These calculated values have been blurred a little, so none is exact

approximate HSE06 predicts that N on O's site next to N on O's site in HfSiO4 (I41/amd) (remark: the host may rearrange around N_O–N_O(+3)) has a transition level above valence band (+3/+2) of 1.33 eV.
approximate HSE06 predicts that Cl on O's site next to Ge on Al's site in α-Al2O3 (R-3c) has a transition level above valence band (+2/0) of 4.13 eV.
approximate HSE06 predicts that hafnium-site zirconium paired with hafnium-site magnesium (ZrHf–MgHf) in ferroelectric orthorhombic HfO2 (remark: the host may rearrange around Mg_Hf–Zr_Hf(+1)) has a transition level above valence band (+1/0) of 0.93 eV.
approximate HSE06 gives a hydrogen interstitial paired with magnesium-site lithium (H_i–Li_Mg) in rock-salt MgO a transition level above valence band (0/-2) of 5.65 eV.
approximate HSE06 gives zirconium-site tantalum paired with zirconium-site gallium (TaZr–GaZr) in monoclinic ZrO2 (remark: the host may rearrange around Ga_Zr–Ta_Zr(+2)) a transition level above valence band (+2/+1) of -0.12 eV.
approximate HSE06 gives P on Si's site next to a vacancy of Si in α-quartz SiO2 (P3221) (remark: P_Si–v_Si(+1) may not be converged) a transition level above valence band (+1/0) of 2.61 eV.
approximate HSE06 gives N on P's site next to Zn on In's site in zinc-blende InP (F-43m) (remark: at or just beyond a band edge in HSE06) a transition level above valence band (0/-1) of 0.08 eV.
approximate HSE06 gives tin at a substitutional site paired with tin at a substitutional site (SnC–SnC) in diamond (C) (remark: Sn_C–Sn_C(+1) may not be converged; Sn_C–Sn_C(0) may not be converged) a transition level above valence band (+1/0) of 2.31 eV.
approximate HSE06 gives a hydrogen interstitial paired with nitrogen on the boron site (H_i–N_B) in h-BN (remark: the host may rearrange around N_B–H_i(-1)) a transition level above valence band (0/-1) of 3.53 eV.
approximate HSE06 gives carbon-site chlorine paired with silicon-site beryllium (ClC–BeSi) in 4H-SiC a transition level above valence band (+1/0) of 2.91 eV.
approximate HSE06 predicts that silicon on the nitrogen site paired with silicon-site phosphorus (SiN–PSi) in β-Si3N4 (P6_3/m, no. 176) (remark: P_Si–Si_N(+2) can rearrange into a lower defect; the host may rearrange around P_Si–Si_N(+2); P_Si–Si_N(0) can rearrange into a lower defect; P_Si–Si_N can rearrange into a lower defect) has a transition level above valence band (+2/0) of 2.33 eV.
approximate HSE06 gives aluminum-site scandium paired with aluminum-site calcium (ScAl–CaAl) in 2H-AlN a transition level above valence band (+1/0) of 0.81 eV.